These notes report only estimates from a machine-learned model of what the named methods would give, not calculations or measurements. Some random noise has been added.

With ML-predicted r2SCAN, the film-substrate work of separation (including relaxation, with the impurity remaining on the surface where it is more stable) for the Fe(110)/Sn-ended 211 MAX-type Zr2SnC(0001) boundary decorated with 8.7 atoms of O per square nanometre (remark: not checked against measurements) is 0.6 J/m2.
The entry for the Pt(001)-on-rock salt-type LiCl(001) interface carrying 1.4e15 Cl atoms per square centimetre (remark: this method failed a lab check: a work of adhesion's change between two substrates) records the ML-predicted r2SCAN+rVV10 relaxed work of separation (cost per unit area of detaching the film, with the impurity on the more favourable face) as 0.4 J/m2.
The ML-predicted HSE06 number for the pairwise binding energy of the N_i defect next to In occupying one Ga site in GaN (P63mc) (remark: all defects neutral) is 0.4 eV.
Within the ML-predicted HSE06 approximation, the full dissociation energy (cost of separating the cluster into a vacancy and individual dopants, all neutral) for a vacancy decorated with one In and two Be on adjacent substitutional sites in Ge (Fd-3m) takes the value 2.5 eV.
The ML-predicted HSE06 defect-pair binding energy for the Cl_Ge substitutional defect in the first coordination shell of an extra Ta atom between lattice sites in germanium (remark: all defects neutral) is 2.08 eV.
